Estimated by a model fitted to DFT

[estimated HSE06] 4H-SiC, Li_i interstitial beside zinc in place of one carbon atom: binding energy for all-neutral constituents = 3.29 eV
[estimated HSE06] HfZrO4 (Pc), Be on Zr's site next to La on Zr's site, an ordered alloy (remark: shallow levels aren't counted): (0/-1) level measured from the valence band maximum = 0.98 eV
[ML-estimated HSE06] wurtzite GaN, iron in place of one gallium atom next to a chlorine interstitial (remark: shallow levels aren't counted): ε(+1/0) measured down from the conduction band edge = 1.44 eV
[ML-HSE06] monoclinic ZrO2 (P21/c), F_O substitution beside Be substituting for Zr (remark: shallow levels aren't counted): E_C − ε(+1/-1) = 4.03 eV